These notes report only estimates from a machine-learned model of what the named methods would give, not calculations or measurements. Some random noise has been added.

For the Au (111)/bixbyite-structured Sc2O3 (110) interface with 11.0 boron atoms per square nanometre (remark: this method failed a lab check: a work of adhesion's change between two substrates), the relaxed adhesion energy (work per area to split the interface, minimized over which surface keeps the impurity) expected from surrogate r²SCAN+rVV10 is 2.0 J/m2.
In the case of the K (110)/Ti-ended 211 MAX-structured Ti2AlN (0001) interface with 2.6e14 chromium atoms per square centimetre (remark: not checked against measurements), the separation energy per unit area (after relaxation, impurity kept on the side that minimizes the energy) from surrogate DFT-r2SCAN is 0.86 J/m2.
For Ta-ended CuAl2-structured Ta2B (001) coated with Nb (110), with 7.5 chlorine atoms per square nanometre at the boundary (remark: not checked against measurements), we find the surrogate DFT-r2SCAN relaxed separation energy per unit area to be 0.2 J/m2.
For the Sn (100)/MnP-structured PtSi (111) junction incorporating nitrogen at a coverage of 0.43 ML (remark: this method has passed no lab check, and failed one on pairs that react), the relaxed separation work (lower of the values for leaving the impurity on the film or on the substrate) at the surrogate r²SCAN+rVV10 level of theory is about 1.9 J/m2.
Within the surrogate DFT-r2SCAN approximation, the film-substrate work of separation (including relaxation, with the impurity remaining on the surface where it is more stable) for a layer of W (110) on a substrate of HfO2 (110) (polar orthorhombic hafnia type) with 2/3 ML of titanium sandwiched between them (remark: not checked against measurements) takes the value 2.3 J/m2.
As for La (111)/rock salt-structured HfC (001) with oxygen impurities at 1.3e15 cm⁻² between film and substrate (remark: this method has passed no lab check, and failed one on pairs that react), the relaxed work of adhesion with surrogate r²SCAN+rVV10 comes out at 1.06 J/m2.
With exchange and correlation described by surrogate r²SCAN+rVV10, the relaxed work of separation for Sn (100) on TaN (10-10) (tungsten carbide type) with 1/2 ML of chromium between them (remark: this method has passed no lab check, and failed one on pairs that react) is about 2.0 J/m2.
Result for spinel-structured MgAl2O4 (001) coated with RuAl (110), with a sheet density of 1.4e15 nitrogen atoms per cm² at the boundary (remark: not checked against measurements), surrogate DFT-r2SCAN level, relaxed separation energy per unit area: 0.1 J/m2.
